Machine-learning estimates, not calculations

crystal  symmetry  case  method  result
hexagonal La2O3  P-3m1  Sr on La's site next to Zn on La's site  estimated HSE06 hybrid DFT  binding energy of the complex (positive if bound) for neutral pair from neutral constituents 0.73 eV
monoclinic hafnium(IV) oxide  -  Cu–Cu defect pair (Cu_i–Cu_i)  estimated HSE06 hybrid DFT  binding energy of the complex (positive if bound) for Fermi level in the middle of the gap 0.14 eV
diamond cubic elemental silicon  -  As–Na defect pair (As_Si–Na_i)  surrogate HSE06 hybrid DFT  binding energy of the complex (positive if bound) for neutral pair from neutral constituents 0.09 eV
zincblende gallium monoarsenide  -  In–Mn defect pair (In_Ga–Mn_i)  ML-estimated HSE06 hybrid DFT  binding energy of the complex (positive if bound) for Fermi level at the conduction band minimum 0.07 eV
beta-Si3N4  P63/m  Re on Si's site next to Y on Si's site  ML-HSE06 hybrid DFT  binding energy of the complex (positive if bound) for (Re_Si–Y_Si) (q = -3) formed from Re_Si (q = -2) + Y_Si (q = -1) -0.71 eV
alpha-quartz silicon(IV) oxide  P3221, no. 154  Cr in an interstitial position neighboring vanadium in an interstitial position  ML-predicted HSE06 hybrid DFT  binding energy of the complex (positive if bound) for (Cr_i–vanadium_i) (q = 0) formed from Cr_i (q = 0) + vanadium_i (q = 0) 1.27 eV
α-aluminum(III) oxide  R-3c, no. 167  Fe–Si defect pair (FeAl–SiO)  ML-predicted HSE06 hybrid DFT  binding energy of the complex (positive if bound) for neutral pair from neutral constituents 1.59 eV
zircon-type hafnium(IV) silicate  -  As–Na defect pair (AsSi–NaSi)  estimated HSE06 hybrid DFT  binding energy of the complex (positive if bound) for (As_Si–Na_Si) (q = +1) formed from As_Si (q = +1) + Na_Si (q = 0) 0.4 eV
wurtzite aluminium nitride  P63mc, no. 186  N–Be defect pair (N_Al–Be_i)  ML-estimated HSE06 hybrid DFT  binding energy of the complex (positive if bound) for (N_Al–Be_i) (q = 0) formed from N_Al (q = -2) + Be_i (q = +2) 5.4 eV
zincblende SiGe  -  P–Zn defect pair (PSi–ZnSi), ordered alloy phase  ML-predicted HSE06 hybrid DFT  binding energy of the complex (positive if bound) for (P_Si–Zn_Si) (q = 0) formed from P_Si (q = +1) + Zn_Si (q = -1) 0.4 eV
InGaZnO4 (indium gallium zinc oxide)  P2/m, no. 10  Na–W defect pair (NaIn–WIn), ordered alloy phase  ML-HSE06 hybrid DFT  binding energy of the complex (positive if bound) for neutral pair from neutral constituents 5.73 eV
C (carbon)  Fd-3m, no. 227  substitutional vanadium neighboring the vacancy  ML-HSE06 hybrid DFT  binding energy of the complex (positive if bound) for (vanadium_C–V_C) (q = -1) formed from vanadium_C (q = 0) + V_C (q = -1) 8.31 eV